Compound  Symmetry  Theory  Hole effective mass [m_0]
SnSrBa₂Se₄  P2/m  ML-r2SCAN+rVV10  0.93